compound, theory, grain-boundary segregation free energy ΔG_seg [eV]
Y in the Al matrix (T = 550 K), ML-DFT (r2SCAN), -0.93
Zr in Ag at 500 K, ML-DFT (r2SCAN), -0.16
I in the Cu matrix (T = 450 K), ML-DFT (r2SCAN), -1.31
B impurity in HCP Co at T = 650 K, ML-DFT (r2SCAN), -1.30
N in Pd at 900 K, ML-DFT (r2SCAN), -0.31
Ca in the Cu matrix (T = 550 K), ML-DFT (r2SCAN), -1.38
Cr in Ir at 900 K, ML-DFT (r2SCAN), -0.10
P in the Mo matrix (T = 600 K), ML-DFT (r2SCAN), -1.81
Pd in the Mo matrix (T = 700 K), ML-DFT (r2SCAN), -1.15
Te in the Cu matrix (T = 650 K), ML-DFT (r2SCAN), -0.94
Hf impurity in HCP Co at T = 750 K, ML-DFT (r2SCAN), -0.67
B in the Co matrix (T = 700 K), ML-DFT (r2SCAN), -1.44
Ti in the Au matrix (T = 600 K), ML-DFT (r2SCAN), -0.13
C in the Al matrix (T = 500 K), ML-DFT (r2SCAN), -0.49
Zn in the Al matrix (T = 400 K), ML-DFT (r2SCAN), -0.16
Tl in the Ta matrix (T = 400 K), ML-DFT (r2SCAN), -0.56
H in the Ni matrix (T = 750 K), ML-DFT (r2SCAN), -0.27
Mg in the Ag matrix (T = 550 K), ML-DFT (r2SCAN), -0.14
Sn in Cu at 450 K, ML-DFT (r2SCAN), -0.63
Te in the Cu matrix (T = 400 K), ML-DFT (r2SCAN), -0.97
Se in Al at 500 K, ML-DFT (r2SCAN), -0.92
N in Ta at 650 K, ML-DFT (r2SCAN), -1.28
Bi in the Cu matrix (T = 850 K), ML-DFT (r2SCAN), -1.01
B in the Al matrix (T = 400 K), ML-DFT (r2SCAN), -0.88
K in the Ru matrix (T = 650 K), ML-DFT (r2SCAN), -1.72
Sn in the Pd matrix (T = 600 K), ML-DFT (r2SCAN), -0.24
In in Ti at 400 K, ML-DFT (r2SCAN), -0.24
O in Mo at 800 K, ML-DFT (r2SCAN), -2.64
Bi in the Cu matrix (T = 400 K), ML-DFT (r2SCAN), -1.05
Mg in Ag at 700 K, ML-DFT (r2SCAN), -0.13
Te in Ru at 650 K, ML-DFT (r2SCAN), -1.01
Ca in Cu at 800 K, ML-DFT (r2SCAN), -1.33